Estimated by a model fitted to DFT

{"compound": "CaPdF6 (01-12) on CsAgO (110)", "method": "surrogate r2SCAN+rVV10", "work of separation [J/m²]": 0.9}
{"compound": "I4/mmm In(001) on F-43m YNiSb(100)", "method": "surrogate r2SCAN+rVV10", "remark": "this method failed a lab check: work of separation", "work of separation [J/m²]": 1.7}
{"compound": "zirconium disulfide (0001) on yttrium iodide (0001)", "method": "surrogate r2SCAN+rVV10", "work of separation [J/m²]": 0.2}
{"compound": "silicon (110) on iron monosilicide (110)", "method": "surrogate r2SCAN+rVV10", "work of separation [J/m²]": 3.2}
{"compound": "tin dioxide (100) on thulium oxysulfide (0001)", "method": "surrogate r2SCAN+rVV10", "work of separation [J/m²]": 1.4}
{"compound": "pentaniobium trisilicide (100) on yttrium diboride (10-11)", "method": "surrogate r2SCAN+rVV10", "work of separation [J/m²]": 3.1}
{"compound": "Fe(110) on Si-ended Ti3SiC2(0001) (312 MAX structure)", "method": "surrogate r2SCAN+rVV10", "remark": "this method has passed no lab check, and failed one on pairs that react", "work of separation [J/m²]": 4.5}
{"compound": "SrTl (110) on Hf5Ge3 (10-10)", "method": "surrogate r2SCAN+rVV10", "work of separation [J/m²]": 2.3}
{"compound": "Ag2BaS2 (10-11) on ruthenium diselenide (100)", "method": "surrogate r2SCAN+rVV10", "work of separation [J/m²]": 0.6}
{"compound": "Ta5B6 (010) on cubic carbon (110)", "method": "surrogate r2SCAN+rVV10", "remark": "this method failed a lab check: work of separation", "work of separation [J/m²]": 5}
{"compound": "lithium (100) on PdCoO2 (01-15)", "method": "surrogate r2SCAN+rVV10", "work of separation [J/m²]": 3.7}
{"compound": "Fm-3m PaN(111) on Pm-3m TbHg(100)", "method": "surrogate r2SCAN+rVV10", "work of separation [J/m²]": 3}
{"compound": "dicobalt silicide (101) on AgYTe2 (101)", "method": "surrogate r2SCAN+rVV10", "remark": "this method failed a lab check: work of separation", "work of separation [J/m²]": 2}
{"compound": "titanium nitride (001) on cubic perovskite-type potassium tantalate (110)", "method": "surrogate r2SCAN+rVV10", "remark": "this method failed a lab check: a work of adhesion's change between two substrates", "work of separation [J/m²]": 1.1}
{"compound": "trichromium silicide (100) on tantalum monoboride (010)", "method": "surrogate r2SCAN+rVV10", "work of separation [J/m²]": 5.9}
{"compound": "manganese antimonide (10-11) on yttrium monoselenide (100)", "method": "surrogate r2SCAN+rVV10", "work of separation [J/m²]": 1.4}
{"compound": "zinc metasilicate (110) on zinc cyanamide (110)", "method": "surrogate r2SCAN+rVV10", "work of separation [J/m²]": 0.8}
{"compound": "germanium (111) on Ba2HfS4 (001)", "method": "surrogate r2SCAN+rVV10", "work of separation [J/m²]": 0.8}
{"compound": "TaIr3 (110) on zirconium monotelluride (10-10)", "method": "surrogate r2SCAN+rVV10", "work of separation [J/m²]": 2.6}
{"compound": "Y4C5 (010) on beryllium selenide (110)", "method": "surrogate r2SCAN+rVV10", "remark": "this method failed a lab check: work of separation", "work of separation [J/m²]": 1.6}
{"compound": "Im-3m W(110) on Pm-3m Sc3InN(110)", "method": "surrogate r2SCAN+rVV10", "work of separation [J/m²]": 2.8}
{"compound": "Pmmn TaNi3(001) on P4/nmm PbClF(001)", "method": "surrogate r2SCAN+rVV10", "remark": "this method failed a lab check: work of separation", "work of separation [J/m²]": 0.7}
{"compound": "P4/mbm YB4(100) on P42/mnm ZnF2(100)", "method": "surrogate r2SCAN+rVV10", "remark": "this method failed a lab check: work of separation", "work of separation [J/m²]": 1.2}
{"compound": "terbium monotelluride (100) on YCo5 (0001)", "method": "surrogate r2SCAN+rVV10", "work of separation [J/m²]": 2.3}
{"compound": "platinum (110) on SrGd2O4 (001)", "method": "surrogate r2SCAN+rVV10", "remark": "this method failed a lab check: work of separation", "work of separation [J/m²]": 1.8}
{"compound": "Al(001) on MgWO4(010) (wolframite structure)", "method": "surrogate r2SCAN+rVV10", "remark": "this method failed a lab check: a work of adhesion's change between two substrates", "work of separation [J/m²]": 0.7}
{"compound": "nickel monosilicide (001) on potassium chloride (100)", "method": "surrogate r2SCAN+rVV10", "remark": "this method failed a lab check: work of separation", "work of separation [J/m²]": 0.4}
{"compound": "AuZn (111) on Ta5N6 (0001)", "method": "surrogate r2SCAN+rVV10", "work of separation [J/m²]": 2.4}
{"compound": "LaPt2 (110) on cadmium telluride (110)", "method": "surrogate r2SCAN+rVV10", "remark": "this method failed a lab check: work of separation", "work of separation [J/m²]": 1.2}
{"compound": "TbHg (100) on Zr5Si3 (10-10)", "method": "surrogate r2SCAN+rVV10", "work of separation [J/m²]": 3}
{"compound": "niobium (110) on Ca3GeO (011)", "method": "surrogate r2SCAN+rVV10", "remark": "this method failed a lab check: work of separation", "work of separation [J/m²]": 2.3}
{"compound": "silver gallium sulfide (101) on barium stannate (110)", "method": "surrogate r2SCAN+rVV10", "work of separation [J/m²]": 1.1}